Estimated by a model fitted to DFT

Formula	Method	Remark	Work of separation [J/m²]
Sr-ended SrVO3 (001) covered by Os (0001)	estimated r²SCAN+rVV10	this method has passed no lab check, and failed one on pairs that react	1.2
Pt (110) covered by PdHg (111)	estimated r²SCAN+rVV10	-	3.4
NdMg2 (110) covered by PrHg (110)	estimated r²SCAN+rVV10	-	1.8
MgB4 (100) covered by ZnGeO3 (0001)	estimated r²SCAN+rVV10	-	1.4
TaB (010) covered by ThRh3 (110)	estimated r²SCAN+rVV10	-	5.7
P63/mmc La(0001) on I4/mmm In(110)	estimated r²SCAN+rVV10	-	2
AgScSe2 (10-14) covered by K2HgO2 (001)	estimated r²SCAN+rVV10	-	0.3
Hf3Ge (110) covered by bcc W (110)	estimated r²SCAN+rVV10	-	5